Values estimated by a neural network for known or invented materials:

We ran ML-r²SCAN+rVV10 with HSE06 band edges on the hexagonal Co(101̄1)/orthorhombic ZnSb(010) contact (remark: this method failed a lab check) and found that its Schottky barrier Φ_n is 0.53 eV.
We ran ML-r²SCAN+rVV10 with HSE06 band edges on the cubic PrH₂(111)/α-Li₂O(111) contact (remark: this method failed a lab check; 4f levels left out) and found that its Schottky barrier Φ_n is 3.35 eV.
We ran ML-r²SCAN+rVV10 with HSE06 band edges on the tetragonal InBi(001)/cubic Mg₃NF₃(100) contact (remark: this method failed a lab check) and found that its Schottky barrier Φ_n is 3.41 eV.
We ran ML-r²SCAN+rVV10 with HSE06 band edges on the 3C-Ag(111)/tetragonal MgSiAs₂(100) contact (remark: this method failed a lab check) and found that its Schottky barrier Φ_n is 0.98 eV.
We ran ML-r²SCAN+rVV10 with HSE06 band edges on Pm-3m YAg(100) on P42/mnm GeO2(100) (remark: this method failed a lab check) and found that its Schottky barrier Φ_n is -0.26 eV.
We ran ML-r²SCAN+rVV10 with HSE06 band edges on the CsCl-type PrMg(110)/cuprite Cu₂O(111) contact (remark: this method failed a lab check; 4f levels left out) and found that its Schottky barrier Φ_n is 0.47 eV.
We ran ML-r²SCAN+rVV10 with HSE06 band edges on P63/mmc Ti2AlC(0001) on Cmce Bi2TeO6(010) (remark: this method failed a lab check) and found that its Schottky barrier Φ_n is 0.34 eV.
When the face-centered cubic Al(110)/γ-Sr₂GeSe₄(100) contact is calculated with ML-r²SCAN+rVV10 with HSE06 band edges (remark: this method failed a lab check), the Schottky barrier Φ_n is 0.48 eV.
When the TiSi₂(010) [Cmcm]/tetragonal Ba₂OTe(001) contact is calculated with ML-r²SCAN+rVV10 with HSE06 band edges (remark: this method failed a lab check), the Schottky barrier Φ_n is 0.39 eV.
When the cubic TmMg(110)/rhombohedral Al₂O₃(011̄2) contact is calculated with ML-r²SCAN+rVV10 with HSE06 band edges (remark: this method failed a lab check; 4f levels left out), the Schottky barrier Φ_n is 2.98 eV.
When Pmn21 WTe2(001) on F-43m ScPtSb(110) is calculated with ML-r²SCAN+rVV10 with HSE06 band edges (remark: this method failed a lab check), the Schottky barrier Φ_n is 0.94 eV.
We ran ML-r²SCAN+rVV10 with HSE06 band edges on the trigonal Co₂AlSi₂(0001)/cubic C(100) contact, fit 3 (remark: this method failed a lab check) and found that its Schottky barrier Φ_n is 4.45 eV.
When the hexagonal NbN(101̄0)/rhombohedral B(112̄0) contact, fit 2 is calculated with ML-r²SCAN+rVV10 with HSE06 band edges (remark: this method failed a lab check), the Schottky barrier Φ_n is 2.11 eV.
We ran ML-r²SCAN+rVV10 with HSE06 band edges on Pm-3m VIr3(111) on R-3m CuInO2(11-20), fit 2 (remark: this method failed a lab check) and found that its Schottky barrier Φ_n is 0.38 eV.
We ran ML-r²SCAN+rVV10 with HSE06 band edges on the D019 Ti₃Al(101̄0)/cubic Y₂O₃(110) contact (remark: this method failed a lab check) and found that its Schottky barrier Φ_n is 1.07 eV.
We ran ML-r²SCAN+rVV10 with HSE06 band edges on the tetragonal WSi₂(110)/cubic CdS(110) contact (remark: this method failed a lab check) and found that its Schottky barrier Φ_n is 0.10 eV.